Surrogate-model predictions

MgSb₂O₆(001) [P4₂/mnm] deposited on KNdTe₂(10-14) [R-3m]; surrogate r2SCAN+rVV10; ideal work of separation 1.7 J/m^2